These calculated values have been blurred a little, so none is exact

## monoclinic HfO2, one Ta atom in place of a host Hf atom next to one C atom in place of a host O atom
approximate HSE06 results
transition level above valence band (+4/+3): 2.41 eV

## c-Si, Pt-on-Si substitution adjacent to one Ge atom in place of a host Si atom
approximate HSE06 results
transition level for 0/-1 relative to the VBM: 1.07 eV

## 4H-SiC (P63mc), silicon vacancy paired with a fluorine atom at an interstitial site
approximate HSE06 results
remark: v_Si–F_i can rearrange into a lower defect
transition level above valence band (-2/-3): 2.89 eV

## rhombohedral LaAlO3, F in place of one O atom next to a vacancy on the O site
approximate HSE06 results
+3/+2 charge-state transition energy above the VBM: 3.17 eV

## HfZrO4 (Pc), Sc_Hf substitutional defect as a nearest neighbour of La occupying one Hf site, an ordered alloy
approximate HSE06 results
remark: the host may rearrange around La_Hf–Sc_Hf(+1); the host may rearrange around La_Hf–Sc_Hf(0)
+1/0 ionization level above the VBM: 0.6 eV

## theta-Al2O3 (C2/m), nearest-neighbor pair of a V_Al vacancy and a Si_Al substitution
approximate HSE06 results
remark: the host may rearrange around Si_Al–v_Al(+2); the host may rearrange around Si_Al–v_Al(+1)
E(+2/+1) − E_VBM: -0.13 eV

## wurtzite ZnO, complex of a single Mg atom replacing Zn and substitutional Sn on the Zn site at nearest-neighbour separation
approximate HSE06 results
remark: at or just beyond a band edge in HSE06
(+1/0) level measured from the valence band maximum: 2.71 eV

## β-Si3N4, Si atom occupying a N site paired with Si in place of one N atom
approximate HSE06 results
transition level above valence band (0/-2): 4.7 eV

## m-ZrO2, nearest-neighbor pair of Hf replacing a Zr atom and Al on the Zr site
approximate HSE06 results
0/-1 thermodynamic level (from VBM): 0.54 eV

## α-quartz SiO2, 1NN complex of a single Si vacancy with the Ge-on-Si substitution
approximate HSE06 results
remark: a lower state of Ge_Si–v_Si(+1) may be missing; Ge_Si–v_Si can rearrange into a lower defect
ε(+1/0) above the valence band maximum: 0.61 eV

## rutile TiO2 (P42/mnm), fluorine replacing an oxygen atom
approximate HSE06 results
remark: sensitive to the host's soft mode
thermodynamic charge transition level (+1/0) from the valence band: 3.04 eV